Machine-learning estimates, not calculations

compound, theory, remark, work of separation [J/m²]
BaI2 (001) covered by BaAl2O4 (0001), surrogate r2SCAN+rVV10, -, 1
NiAl(110) on Li2O(111) (antifluorite structure), surrogate r2SCAN+rVV10, this method failed a lab check: a work of adhesion's change between two substrates, 0.6